Estimates, from a fitted model

compound | ML-estimated volume per atom [Å³/atom]
BaY2O4 = 15.62
CoS$_2$I$_2$N$_4$ = 23.4
Ni$_2$In$_9$Sr = 23.1
PrSiPd$_3$ = 17.45
Dy$_2$O$_{10}$PbS$_3$ = 13.82
GaNa$_3$K$_3$As$_3$ = 28.7
Sb$_2$PbS$_4$ = 24.7
W$_2$Rb$_4$SeCl$_{10}$ = 28.4
BH$_3$Ru$_4$N$_{12}$O$_{12}$ = 12.81
ErBSn = 18.28
Sm$_2$BaTe$_5$Br$_2$O$_{13}$ = 17.89
FFeC = 11.07
RuIrLi$_4$O$_6$ = 8.96
RbB$_9$H$_5$OBr$_5$ = 17.30
H$_4$BBr$_2$O$_2$ = 15.06
orthorhombic Sr$_2$Pt$_{0.1}$Pd$_{0.9}$O$_3$ (Immm, No. 71) = 15.08
Li2CuTaS4 = 21.6
SnGaCa$_2$O$_6$ = 11.64
Co$_8$Ga$_{41}$ = 15.85
KHCaSi$_4$O$_{11}$ = 13.31
NiCuSmS$_3$ = 18.28
RhZnBa$_3$O$_6$ = 15.43
Ag$_3$AlMg$_3$P$_4$O$_{16}$ = 11.64
Dy2Fe3Si4 = 15.16